crystal & space group & method & 589 nm refractive index \\
\hline
ScBiS2F2 & P4mm & ML-r2SCAN shifted to the HSE06 gap & 3.09 \\
monoclinic YMoO$_4$ & C2/c & ML-r2SCAN+U shifted to the HSE06 gap & 2.34 \\
monoclinic Tl$_3$Ce$_2$PuS$_6$ & C2/m & ML-r2SCAN+rVV10 shifted to the HSE06 gap & 2.45 \\
orthorhombic MgZn$_2$S$_3$ & Cccm & ML-r2SCAN shifted to the HSE06 gap & 2.24 \\
PbBO2At & I4mm & ML-r2SCAN shifted to the HSE06 gap & 2.43 \\
tetragonal Sr$_2$Cu$_3$ScO$_6$ & P4/mmm & ML-r2SCAN shifted to the HSE06 gap & 2.32 \\
PbIn2Cl4 & Pbam & ML-r2SCAN shifted to the HSE06 gap + SOC & 2.34 \\
SnSiO3 & Pnma & ML-r2SCAN shifted to the HSE06 gap & 2.13 \\
tetragonal K$_2$SnTe$_5$ & I4/mcm & ML-r2SCAN+rVV10 shifted to the HSE06 gap & 3.86 \\
orthorhombic SnO(VO$_4$) & Pna2$_1$ & ML-r2SCAN+U shifted to the HSE06 gap & 1.96 \\
Rb2PtBr2F4 & I4/mmm & ML-r2SCAN shifted to the HSE06 gap & 1.82 \\
orthorhombic Bi$_3$NbO$_7$ & C222$_1$ & ML-r2SCAN shifted to the HSE06 gap + SOC & 2.69 \\
monoclinic Mn$_2$Ni$_2$SeS$_3$O$_{16}$ & P2/c & ML-r2SCAN+U shifted to the HSE06 gap & 1.85 \\
triclinic ZnRhF$_4$ & P$\bar{1}$ & ML-r2SCAN+U shifted to the HSE06 gap & 1.84 \\
tetragonal YTi$_2$TaO$_8$ & I4/mmm & ML-r2SCAN shifted to the HSE06 gap & 2.29 \\
orthorhombic BaCd$_4$U$_3$O$_{14}$ & Cmce & ML-r2SCAN shifted to the HSE06 gap + SOC & 2.10 \\
rhombohedral FrLi$_2$Cu$_3$P$_2$ & R$\bar{3}$m & ML-r2SCAN+rVV10 shifted to the HSE06 gap & 3.72 \\
hexagonal TlV$_3$S$_6$(PS$_3$)$_2$ & P6$_3$ & ML-r2SCAN+rVV10 shifted to the HSE06 gap & 2.77 \\
Bi2NiO6 & P21/c & ML-r2SCAN+U shifted to the HSE06 gap & 2.86 \\
C10H8Ga2N4F4 & C2/m & ML-r2SCAN+rVV10 shifted to the HSE06 gap & 1.86 \\
triclinic N$_6$H$_{10}$O$_3$ & P$\bar{1}$ & ML-r2SCAN+rVV10 shifted to the HSE06 gap & 1.62 \\
monoclinic YAlGeS$_4$ & P2$_1$ & ML-r2SCAN+rVV10 shifted to the HSE06 gap & 2.75 \\
cubic Co$_5$AlO$_8$ & F$\bar{4}$3m & ML-r2SCAN shifted to the HSE06 gap & 2.43 \\
hexagonal Ra$_3$Sc$_2$TeO$_9$ & P6$_3$mc & ML-r2SCAN shifted to the HSE06 gap & 2.00 \\